Values estimated by a neural network (not first-principles results):

## TaPO4 (space group P21/c)
ML-r2SCAN results
modulus of rigidity (G): 60 GPa

## TiCr8GaPt10 (space group R-3m)
ML-r2SCAN results
modulus of rigidity (G): 99 GPa

## RhAs2 (space group Pbcn)
ML-r2SCAN results
modulus of rigidity (G): 91 GPa

## NdSSe (space group Amm2)
ML-r2SCAN+rVV10 results
modulus of rigidity (G): 41.3 GPa

## CsAl3Si2F18 (space group P-3m1)
ML-r2SCAN results
modulus of rigidity (G): 24.0 GPa

## SrSe2O5 (space group P-1)
ML-r2SCAN results
modulus of rigidity (G): 19.2 GPa

## ordered LiErSn0.75Ge0.25 (space group Imma)
ML-r2SCAN results
modulus of rigidity (G): 44.0 GPa

## SrLaY3Si4C4 (space group Cmm2)
ML-r2SCAN+rVV10 results
modulus of rigidity (G): 56 GPa